Task: estimate the ML-r2SCAN result for the (103) face of tetragonal nitrogen (space group No. 96).
Answer: ionization energy 8.57 eV

Task: estimate the ML-r²SCAN+rVV10 result for amorphous C₃₄Sc₆₆ (2.631 g/cc) (remark: a learned potential made the glass).
Answer: tensile modulus 119 GPa

Task: estimate the ML-r²SCAN+rVV10 result for amorphous As₅₂Se₂₆Te₂₂ (remark: a learned potential made the glass).
Answer: tensile modulus 18.2 GPa

Q: What does ML-r2SCAN give for trigonal N₃ScY₂ (space group No. 164)?
A: The ε(0) is 74.

Q: What does ML-r²SCAN+rVV10 with HSE06 band edges give for P2₁/m HfSe₃(001) deposited on P-6m2 GaSe(0001)?
A: The ΔE_v (HfSe₃ relative to GaSe) is -0.28 eV.

Q: What does ML-r²SCAN+rVV10 give for orthorhombic Cl₂S₃Zn₄ (space group No. 31)?
A: The average LTC at room temperature excluding isotope scattering, from r2SCAN Boltzmann transport calculations is 3.4 W/m·K.

Q: What does ML-r²SCAN0 give for orthorhombic strontium orthogermanate (space group No. 63)?
A: The high-frequency relative permittivity is 2.94.

Q: What does ML-r2SCAN give for orthorhombic GePtS (space group No. 29) (at a temperature of 300 K)?
A: The monoisotopic lattice thermal conductivity is 23.8 W/m·K.

Task: estimate the ML-HSE06 result for AcMn3Cr4O12 (space group Im-3).
Answer: high-frequency relative permittivity 5.37

Q: What does ML-PBEsol give for tetragonal Ni₃Ru₄Ti (space group No. 139)?
A: The room-temperature resistivity is 29.3 uOhm cm.

Task: estimate the ML-r²SCAN+rVV10 with HSE06 band edges result for the Re(0001)/monolayer arsenene contact (remark: this method failed a lab check).
Answer: n-type Schottky barrier 0.72 eV

Q: What does ML-r²SCAN+rVV10 with HSE06 band edges give for Au(001) on CaTiO3(001) (orthorhombic perovskite structure)?
A: The n-type Schottky barrier is 0.78 eV.

Task: estimate the ML-r2SCAN result for tetragonal Li₂MgPaS₄ (space group No. 139).
Answer: conduction-band effective mass 2.35 m_0

Task: estimate the ML-r2SCAN result for monoclinic In₃Ta₃Zn₈Zr₄ (space group No. 6).
Answer: predicted bandgap 0.00 eV

Q: What does ML-r2SCAN give for orthorhombic InRh₂Zr (space group No. 47)?
A: The mean linear CTE at room temperature is 10.0 ppm/K.

Q: What does ML-r²SCAN+rVV10 give for amorphous As₁₀Ge₄₅Sb₆Te₃₉ (remark: a learned potential made the glass)?
A: The tensile modulus is 32.4 GPa.

Q: What does ML-DD-RSH-CAM give for Se vacancy in Zn5SeS4 (space group I-4m2) (remark: further charges may be stable)?
A: The E(0/-) - E_VBM is 3.16 eV.

Task: estimate the ML-r²SCAN+rVV10 result for triclinic AgF₁₂Rh₂ (space group No. 2) (remark: without LO-TO splitting).
Answer: maximum zone-center phonon frequency (no LO-TO splitting) 700 1/cm

Q: What does ML-r²SCAN+rVV10 give for Fm-3m Ni(100) grown on P4/ncc Sr₃SiO₅(101) (remark: this method failed a lab check)?
A: The work of separation (WoS) is 1.52 J m-2.

Task: estimate the ML-HSE06 on a learned potential's paths result for Cu migration by the vacancy mechanism in SrCu2O2 (space group I41/amd) (charge: 1, path: the easiest).
Answer: activation barrier for hopping 0.68 eV

Task: estimate the ML-r²SCAN+rVV10 with HSE06 band edges result for I4₁/a BaWO₄(101) deposited on Fd-3m Si(110).
Answer: ΔE_v (BaWO₄ relative to Si) -3.59 eV

Task: estimate the ML-r2SCAN result for the Al₂O₃/Al₃Mo interface (remark: a learned potential made the glass; this method failed a lab check).
Answer: effective gate work function φ_m,eff 3.74 eV

Task: estimate the ML-r²SCAN+rVV10 result for AgMg(110) on a TiC(001) substrate (remark: this method failed a lab check).
Answer: interfacial cleavage energy 1.74 J m-2

Q: What does ML-r²SCAN with HSE06 band edges give for a TiRe/diamond(111) Schottky junction (remark: this method failed a lab check)?
A: The n-type Schottky barrier is 4.17 eV.

Q: What does ML-r²SCAN with hybrid band edges give for a film of Ti₀.₅Y₀.₅O₁.₅N₀.₁₇ on 4H-SiC (remark: a learned potential made the glass; this method failed a lab check)?
A: The conduction band offset (barrier for electrons) is -0.36 eV.

Task: estimate the ML-r²SCAN+rVV10 with HSE06 band edges result for P3₁21 Te(10-10) contacted by Pm-3m HoRh(110) (remark: this method failed a lab check; 4f levels left out).
Answer: n-type Schottky barrier 0.30 eV

Task: estimate the ML-r²SCAN+rVV10 result for monoclinic C₂₂H₁₇P (space group No. 4).
Answer: predicted bandgap 3.01 eV

Task: estimate the ML-r2SCAN result for Ca2Cu3Si (space group Cm).
Answer: unscreened plasma frequency 3.39 eV

Q: What does ML-HSE06 give for the (110) face of tetragonal AgClF₆Pd (space group No. 102) (from the bulk band edges)?
A: The ionization energy is 8.77 eV.

Task: estimate the ML-r2SCAN result for amorphous SiScOxNy (Si:Sc = 94:6, O:N = 68:32) (remark: a learned potential made the glass).
Answer: predicted electronic gap counting tail states 3.28 eV

Task: estimate the ML-r2SCAN result for tetragonal C₄Ti₃V (space group No. 129).
Answer: E_f -0.86 eV per atom

Task: estimate the ML-r2SCAN result for K2BaO2 (space group P-3m1) (remark: without LO-TO splitting).
Answer: maximum zone-center phonon frequency (no LO-TO splitting) 310 1/cm